Estimates, from a fitted model

Columns: ML-estimated volume per atom [Å^3]; ML-estimated highest phonon frequency [wavenumbers]; ML-estimated T_m [kelvins]
Rb₂HoHgB₂O₆ | 15.28, 1300, 1300
Ce₂Si₃Pd | 21.2, 380, 1700
SnRb₈C₄O₂I₂ | 31.6, 1300, 870
Pb₂NdFe₃O₆ | 14.37, 590, 1500
Cs₈Nb₆O₁₉ | 20.9, 860, 1300
Zn0.52Cd2.48As2 | 24.1, 220, 1000
BaH₆C₂O₇ [P-1] | 10.35, 3500, 600
RbFeH₅Ge₂P₂O₆ | 13.72, 2200, 810
Ca₂Ti₇O₁₆ | 11.19, 850, 1900
Li5GdHg2S3I4 | 25.9, 400, 1000
V₃Si₄ [Immm] | 13.13, 480, 1800
Fe₄V₃H₃O₁₅ [C2/c] | 10.97, 1700, 1200
Ba₀.₉₄Sr₀.₀₆Ti₀.₆Zr₀.₄O₃ [Pm-3m] | 13.53, 690, 2300
LaAs₄ | 23.9, 250, 1300
GdZr₃Te₂O₄ | 17.99, 550, 2000
CsZnPSe3 | 30.2, 410, 920
HgH₆C₂SClN | 12.40, 3000, 460
K₂LiBS₃ | 24.0, 1000, 810
TmBAu₃ | 16.59, 480, 1500
CsGa₃PdCl₉ | 28.5, 440, 570
KEuBr₃ [Pnma] | 35.7, 170, 910
RbCu₁₃ | 13.73, 260, 1200
KDyTe₂ | 35.1, 150, 1600
NdNa18I3O9 | 19.33, 480, 1200
La₂InAs₂ | 27.8, 200, 1700
Rb₃Gd₂I₉ | 44.5, 150, 910
CeWSi | 20.8, 370, 1900
SrIrRh₂ | 17.87, 230, 1700
PH₃SeO₃ [Pbca] | 12.55, 3100, 430
Te2Br10Mo3N7 | 25.6, 1100, 500
NaLiH₄C₂O₇ | 9.76, 3000, 620
FeH₁₀Br₅N₂O | 14.32, 2600, 490